Estimates, from a fitted model

For each compound: ML-estimated point of fusion [K]; ML-estimated polycrystalline bulk modulus [GPa]; ML-estimated thermal conductivity λ [W/(m K)]
HfTl: 1700 90 21
PbSe3Zn4: 1200 51 2.0
NiH16C14N2Cl12O2: 450 11 1.9
C0.4Mn2.6: 1400 150 7.2
Cl10Cs2PdSe: 480 11 0.65
Cs2Se3Te: 790 12 0.46
Cu2S6SnZn3: 1300 71 2.6
K0.9Cs0.1Cl: 980 18 3.1
Cl2Te: 480 15 1.2
Ba3CdO10Si3: 1800 90 1.7
Cs2CoH16C14O2F12: 440 10 1.5
Cu5Te3: 1100 70 9
AsGaIr: 1400 160 6.5
S4Ta: 1000 24 3.8
As2Se6SiTl2: 670 22 0.46
Br5KNa4: 960 19 1.8
Mg2Mn: 1100 53 19
Re4Se11Sm2: 1500 58 2.0
Si3Yb5: 1600 58 1.8
Cl7Ga2Rb: 450 11 0.78
I9Rb3Tb2: 940 12 0.44
F19Li6RbTi3: 790 35 2.0
NbPbSe3: 1300 52 0.75
BiMnRh: 1200 90 12